Compound	Method	Interface distance d_int [Å]
copper(001) in contact with lanthanum scandate (001)	ML-r2SCAN+rVV10	1.81
titanium aluminide (101) in contact with α-silicon nitride-type silicon nitride (10−10)	ML-r2SCAN+rVV10	1.87
barium(110) in contact with sodium tantalate (010)	ML-r2SCAN+rVV10	1.71
osmium(0001) in contact with Ta-ended Ta2AlC(0001)	ML-r2SCAN+rVV10	2.28
Cd(0001) on Si3N4(10−10) (α-silicon nitride structure)	ML-r2SCAN+rVV10	2.25
rhenium(0001) in contact with pentatitanium trisilicide (10−10)	ML-r2SCAN+rVV10	1.91
antimony(0001) in contact with lanthanum scandate (001)	ML-r2SCAN+rVV10	2.67
CuPd(110) in contact with yttrium disilicate (111)	ML-r2SCAN+rVV10	1.92
cobalt aluminide (110) in contact with magnesium tungstate (010)	ML-r2SCAN+rVV10	2.00
Os(0001) on LaAlO3(10−10) (rhombohedral perovskite structure)	ML-r2SCAN+rVV10	1.95
potassium(110) in contact with calcium tungstate (001)	ML-r2SCAN+rVV10	2.23
Cu(001) on YTaO4(−111) (M′-fergusonite structure)	ML-r2SCAN+rVV10	1.77
ruthenium aluminide (110) in contact with barium tungstate (001)	ML-r2SCAN+rVV10	1.80
zinc(0001) in contact with dimolybdenum carbide (111)	ML-r2SCAN+rVV10	1.41
barium(110) in contact with BaO-ended barium stannate (001)	ML-r2SCAN+rVV10	2.53
molybdenum(110) in contact with bismuth oxychloride (001)	ML-r2SCAN+rVV10	2.22
nickel monoaluminide (110) in contact with lead fluoride (111)	ML-r2SCAN+rVV10	1.98
tin(100) in contact with tungsten trioxide (−101)	ML-r2SCAN+rVV10	1.99
iridium(111) in contact with titanium carbide (001)	ML-r2SCAN+rVV10	1.83
osmium(0001) in contact with BaO-ended barium zirconate (001)	ML-r2SCAN+rVV10	2.67
antimony(0001) in contact with Sr-ended SrVO3(001)	ML-r2SCAN+rVV10	3.35
titanium(0001) in contact with titanium nitride (001)	ML-r2SCAN+rVV10	1.79
sodium(110) in contact with tantalum pentoxide (111)	ML-r2SCAN+rVV10	1.20
rhodium(001) in contact with strontium molybdate(IV) (110)	ML-r2SCAN+rVV10	1.60